Calculated results with some random noise added

crystal  space group  case  functional  result
diamond cubic Si  Fd-3m  Al on Si's site next to Al on Si's site  approximate HSE06 hybrid DFT  binding energy (positive if they attract) (between neutral defects) 0.17 eV
CaF2  Fm-3m  B migration by the interstitial mechanism, fluorite-type, charge -1, unpaired electrons: 2  approximate r2SCAN meta-GGA  migration barrier (in all three dimensions) 1.06 eV